A fitted model's guesses.

According to ML-r2SCAN+rVV10 with HSE06 band edges, the ZrC (100)–ML GeS interface (remark: this method failed a lab check) has a Φ$_{Bn}$ of 1.2 eV.
At the ML-HSE level, Al on Sn's site in Ag2ZnSnS4 [I-4] (remark: further charges may be stable) shows a transition level ε(0/-) measured from the VBM of 0.1 eV.
According to ML-HSE06 + spin-orbit coupling, the AlAs$_{0.875}$Sb$_{0.125}$/In$_{0.25}$Al$_{0.75}$As$_{0.8125}$P$_{0.1875}$ interface, strained to In$_{0.125}$Al$_{0.875}$As (001) (remark: this method failed a lab check) has a conduction band step from AlAs$_{0.875}$Sb$_{0.125}$ to In$_{0.25}$Al$_{0.75}$As$_{0.8125}$P$_{0.1875}$ of 0.1 eV.
According to ML-HSE, Rb3ZnSc2Se6 [C2/m] has an estimated bandgap energy of 0.0 eV.
At the ML model of the study of a defect (r2SCAN, against HSE06's band edges) level, vanadium substituting for Al in aluminum monophosphide (AlP) [F-43m, No. 216] (remark: further charges may be stable) shows a defect formation energy (DFE) with E$_F$ at the center of the band gap, under defect-favoring growth conditions of 1.6 eV.
According to ML-r2SCAN+rVV10, Zn8Te3Se3Cl4 [P1] has a formation energy from the elements of -0.9 eV atom⁻¹.
According to ML-HSE06 + spin-orbit coupling, ZnS/GaAs on ZnS(001) (remark: this method failed a lab check) has a valence band step from GaAs to ZnS of -1.8 eV.
According to ML-r2SCAN+rVV10, non-crystalline (SrO)$_{0.561}$(Al$_2$O$_3$)$_{0.201}$(B$_2$O$_3$)$_{0.173}$(P$_2$O$_5$)$_{0.065}$ (remark: a learned potential made the glass) has a tensile modulus of 59 GPa.
At the ML-r2SCAN with hybrid band edges level, GaN covered by Y$_{0.9}$Ca$_{0.1}$O$_{1.45}$ (remark: a learned potential made the glass; this method failed a lab check) shows a conduction band offset (CBO, barrier for electrons) of 1.4 eV.
At the ML-r2SCAN+U level, CdWF6 [R-3] shows a conduction-band effective mass of 16 m₀.
At the ML-r2SCAN+rVV10 level, a (0001) slab of FeZr$_6$I$_{12}$ [R-3, No. 148] shows a specific surface energy of 0.1 J m⁻².
According to ML-DD-RSH-CAM, P substituting for O (P$_{\mathrm{O}}$) in K$_6$Si$_2$O$_7$ [P2$_1$/c, No. 14] (remark: further charges may be stable) has a transition level ε(0/-) measured from the VBM of 5.3 eV.
According to ML-HSE06 on a learned potential's paths, N vacancy diffusion in NH4LuP2O7 [P2_1/c] (ion charge: 2, path: the easiest) has a migration energy ΔE$_m$ of 1.4 eV.
At the ML-r²SCAN level, Na4Be3O5 [C2/c] shows a hole effective mass of 7 m₀.
According to ML-HSE, dipotassium imidodisulfonate (K$_2$NHS$_2$O$_6$) [C2/c, No. 15] has an estimated bandgap energy of 7.3 eV.
According to ML-r²SCAN, K$_2$TlPaF$_8$ [I-4m2, No. 119] has a hole effective mass of 4 m₀.